# Properties predicted by machine learning (not first-principles results)

| formula | space group | functional | r2SCAN-calculated gap in the absence of spin-orbit effects [eV] |
|---|---|---|---|
| Ba3BAs3 | P4/mmm, no. 123 | ML-r²SCAN | 0.54 |
| Rb2CaCo(CN)6 | P2_1/c, no. 14 | ML-r²SCAN | 1.61 |
| KCaInCl6 | P-31c, no. 163 | ML-r²SCAN | 4.60 |
| La6BO6P3 | Cmcm, no. 63 | ML-r²SCAN | 1.14 |
| K3Na9CdAg6As8 | P1, no. 1 | ML-r²SCAN | 0.51 |
| RbAg4F5 | I4/m | ML-r²SCAN | 0.70 |
| PbSe2I2 | C2/m, no. 12 | ML-r²SCAN | 1.37 |
| C7Tl5Br2NO2 | P-1, no. 2 | ML-r²SCAN | 2.12 |
| MgPO2S | C2/m | ML-r²SCAN | 4.64 |
| C12H12F3NO3S | P1, no. 1 | ML-r²SCAN | 4.06 |
| Sc2Zr5O13 | P1, no. 1 | ML-r²SCAN | 4.31 |
| Ba3GeSe4 | Pm, no. 6 | ML-r²SCAN | 1.24 |